Output of a DFT surrogate for real and hypothetical materials (not calculations).

Compound, Symmetry, Method, Result
Ag2Sn3, Fdd2, "ML-r²SCAN+rVV10, from the Fermi surface", mean plasma frequency 5.22 eV
Ba2InSn8, P-1, ML-DFT (r2SCAN), plasma frequency 3.40 eV
Mg8CoNi3H24, Pnma, ML-DFT (r2SCAN), plasma frequency 1.95 eV
Cu2Zn6Tc, Fmmm, ML-DFT (r2SCAN), plasma frequency 4.70 eV
Y4Pd2Zn, R-3m, ML-DFT (r2SCAN), plasma frequency 3.35 eV
Sn2AgZn3, Fmmm, ML-DFT (r2SCAN), plasma frequency 7.11 eV
Ca6AlGaCu6, C2/m, ML-DFT (r2SCAN), plasma frequency 3.19 eV
PrRu4Zn12, C2/m, ML-DFT (r2SCAN), plasma frequency 3.14 eV
Fe5Pd, P-3m1, ML-DFT (r2SCAN), plasma frequency 5.94 eV
Y3Te2, R-3m, ML-r²SCAN+rVV10, plasma frequency 2.31 eV
HoFeO2, R-3m, ML-DFT (r2SCAN), plasma frequency 1.87 eV
Sc3Al2B2, Cmmm, ML-DFT (r2SCAN), plasma energy in r2SCAN 3.28 eV
Nb3SbS6, R3m, ML-r²SCAN+rVV10, plasma frequency 1.85 eV
Zn5AlAg, Pmmm, "ML-r²SCAN, from the Fermi surface", mean plasma frequency 8.19 eV
Hf2TiAl3CuAu5, P4mm, ML-DFT (r2SCAN), plasma frequency 4.13 eV
Al8Cd2Co7Ni2Pt13, R-3, ML-DFT (r2SCAN), plasma frequency 3.52 eV
Ni5PdAl6, Cmmm, ML-DFT (r2SCAN), plasma frequency 6.68 eV
InTi4Ru5, P4/mmm, ML-DFT (r2SCAN), plasma frequency 3.70 eV
CaLa2Zn, Pnma, ML-DFT (r2SCAN), plasma frequency 1.38 eV
Mg7Al4InAg5Hg, Amm2, ML-DFT (r2SCAN), plasma frequency 5.58 eV
MgMn8O20, Pm, ML-r²SCAN+U+rVV10, plasma frequency 0.50 eV
Zr5CoCu2P4, P63mc, ML-DFT (r2SCAN), plasma frequency 1.99 eV
ScCoRh2C, P4/mmm, ML-DFT (r2SCAN), plasma frequency 1.71 eV
Y3HfAl8, R3m, ML-DFT (r2SCAN), plasma frequency 2.93 eV